Machine-learning estimates, not calculations

sinoite (N2OSi2), complex formed by a nitrogen-on-oxygen antisite and strontium on the silicon site; ML-predicted HSE06; binding energy (positive if they attract) (N_O(0) + Sr_Si(+1) → N_O–Sr_Si(+1)) 2.18 eV
monoclinic GaInO4Zn (P2/m), complex formed by silver on the gallium site and scandium on the zinc site, ordered alloy structure; ML-predicted HSE06; binding energy (positive if they attract) (Ag_Ga(-2) + Sc_Zn(+1) → Ag_Ga–Sc_Zn(-1)) 0.82 eV
beta-Ga2O3 (C2/m), complex formed by molybdenum on the gallium site and fluorine at an interstitial site; ML-HSE06; binding energy (positive if they attract) (Mo_Ga(+1) + F_i(-1) → Mo_Ga–F_i(0)) 0.76 eV
AlN, complex formed by silicon on the aluminum site and a native aluminum interstitial; ML-estimated HSE06; binding energy (positive if they attract) (between neutral defects) 2.55 eV
m-HfO2, complex formed by phosphorus on the oxygen site and tin on the hafnium site; ML-HSE06; binding energy (positive if they attract) (P_O(+3) + Sn_Hf(0) → P_O–Sn_Hf(+3)) 0.87 eV
wurtzite BeO (P63mc), complex formed by tungsten on the beryllium site and fluorine at an interstitial site; estimated HSE06; binding energy (positive if they attract) (W_Be(+2) + F_i(-1) → W_Be–F_i(+1)) 2.35 eV
2H-WS2 (P63/mmc), Al on W's site next to S on W's site; surrogate HSE06; binding energy (positive if they attract) (Al_W(-1) + S_W(0) → Al_W–S_W(-1)) 0.37 eV
tetragonal GeO2, complex formed by aluminum on the germanium site and lanthanum on the germanium site; estimated HSE06; binding energy (positive if they attract) (Al_Ge(0) + La_Ge(+1) → Al_Ge–La_Ge(+1)) 1.11 eV